Surrogate-model predictions

Calculations on a Pd3B(110)/ThSe(100) junction with ML-predicted r2SCAN+rVV10 yield a work per unit area to separate the interface into two free surfaces of 2.5 J/m^2.